Predictions of a model fitted to DFT for known or invented materials (not first-principles results)

Calculations on NiSi2O5 (Pbcm) with ML-r2SCAN+U (remark: without LO-TO splitting) yield a highest optical phonon frequency at Γ of 1207 cm^-1.
With ML-r2SCAN+rVV10, we obtain for the cobalt aluminide (110)/diplatinum silicide (101) interface (remark: this method failed a lab check) a W_sep of 3.14 J/m^2.
Calculations on V3Mo13 (Amm2) with ML-r²SCAN yield a bulk modulus of 261 GPa.
With ML-r2SCAN+rVV10, we obtain for AlCd3InPd4 (P-421m) a predicted bandgap energy of 0.00 eV.
With ML-r2SCAN+rVV10, we obtain for RbCuNpSe3 (Cmcm) a predicted bandgap energy of 0.83 eV.
With an ML model of a dielectric-dependent hybrid with spin–orbit coupling, we obtain for a strontium stannate/lead hafnate heterostructure, (001) orientation, at the in-plane lattice constant of La0.5Bi0.5Ga0.25Sc0.75O3 (remark: this method failed a lab check) a valence band offset ΔEv (positive if lower in PbHfO3) of -1.50 eV.
With ML-r2SCAN+rVV10 with HSE06 band edges, we obtain for Im-3m Mo(110) on Pnma YScO3(001) (remark: this method failed a lab check) an n-type Schottky barrier of 2.31 eV.
With an ML model of a dielectric-dependent hybrid with spin–orbit coupling, we obtain for a NaxAg1−xTaO3 (x = 0.5)/Ba0.5Ca0.5Zr0.25Hf0.75O3 heterostructure, (001) orientation, at the in-plane lattice constant of PbSnO3 (remark: this method failed a lab check) a valence band offset ΔEv (positive if lower in Ba0.5Ca0.5Zr0.25Hf0.75O3) of 0.88 eV.
With ML-GGA-PBEsol, we obtain for Ta4Au2CN (P-3m1) an elastic shear modulus of 94 GPa.
With ML-r²SCAN, we obtain for La2Co2Ge (C2/c) a predicted bandgap energy of 0.00 eV.
Calculations on Ti4Ta2Si3C3 (C2/c) with ML-r2SCAN, quasi-harmonic to first order yield a mean linear thermal expansion coefficient at 300 K from r2SCAN of 6.8 10⁻⁶/K.
With ML-HSE06 with spin–orbit coupling, we obtain for an In0.0625Al0.5Ga0.4375N/AlxGa1−xN (x = 0.875) heterostructure, (0001) orientation, at the in-plane lattice constant of GaN (remark: this method failed a lab check) a valence band offset ΔEv (positive if lower in Al0.875Ga0.125N) of 0.20 eV.
With ML-r2SCAN+rVV10, we obtain for amorphous Sn0.43Se0.4Sb0.17 (remark: a learned potential made the glass) a density (d) of 5.63 g/cm3.
With ML-r2SCAN+rVV10, we obtain for amorphous Te0.78Ge0.18Se0.04 (remark: a learned potential made the glass) a density (d) of 5.42 g/cm3.
With ML-r²SCAN, we obtain for Ca5Cr5O14 (P-3m1) an elastic shear modulus of 77 GPa.
With ML-r2SCAN+rVV10 with HSE06 band edges, we obtain for sodium telluride (111) grown on silver gallium sulfide (103) a valence band offset ΔEv (positive if lower in AgGaS2) of 0.37 eV.
Calculations on the Mg2Sn3O8 (31-1) surface (C2/m) (from the bulk band edges) with ML-r²SCAN yield a valence band maximum below the vacuum level of 7.60 eV.
With ML-r²SCAN, we obtain for CaPd9Au2 (P-3) a ΔHf of -0.21 eV atom⁻¹.
With ML-r²SCAN, we obtain for the VCo (100) surface (Fm-3m) a r²SCAN ΔE_ads(F) of -1.97 eV.
Calculations on the (210) surface of RaAg2O2 (I41/amd) with ML-r²SCAN yield a valence band maximum below the vacuum level of 4.01 eV.
Calculations on V2SiO4 (Imma) with ML-r2SCAN, with HSE06's ε∞ yield a static dielectric constant κ of 7.7.
Calculations on an InP1−xSbx (x = 0.0625)/In0.375Al0.125Ga0.5As heterostructure, (110) orientation, at the in-plane lattice constant of InP with ML-HSE06 with spin–orbit coupling (remark: this method failed a lab check) yield a conduction band offset ΔEc (positive if lower in InP0.9375Sb0.0625) of -0.13 eV.
Calculations on F_{i} migration in KThSe2F (P-3m1) (ion charge: -1, path: the easiest) with ML-HSE06 on a learned potential's paths yield a barrier height for migration of 0.57 eV.
Calculations on CdGa4As4S (R3m) with ML-r²SCAN yield a valence-band hole effective mass of 0.44 m_e.
Calculations on amorphous Ge0.89Si0.11Ox with ML-r2SCAN with HSE06's shift (remark: a learned potential made the glass; this method failed a lab check) yield a predicted Eg (Tauc) of 5.04 eV.
Calculations on Rb2MgH4 (I4/mmm) with ML-r²SCAN yield a predicted bandgap energy of 3.78 eV.
Calculations on amorphous Sb83Y9Al8 oxide with ML-r²SCAN (remark: a learned potential made the glass) yield an E_form of -2.00 eV atom⁻¹.
With ML-r2SCAN+rVV10, we obtain for a zirconium (0001)/NdZn2 (100) (Fd-3m) stack (remark: this method failed a lab check) a W_sep of 2.83 J/m^2.
Calculations on a N vacancy in Ca2O(CN2) (R-3m) (under the most favorable growth conditions for the defect) with ML-r2SCAN with HSE06 band edges (remark: further charges may be stable) yield a midgap formation energy of 0.47 eV.
Calculations on a neutral O vacancy in Yb2InTaO6 (R-3) (O-rich) with ML-r²SCAN yield an E_form of 5.19 eV.
With ML-r2SCAN+rVV10, we obtain for a molybdenum (100)/LaPd3 (110) stack, coincidence cell 4 (remark: this method failed a lab check) a W_sep of 3.87 J/m^2.
With ML-HSE, we obtain for ScTaS4 (I41md) an optical permittivity ε_opt of 9.1.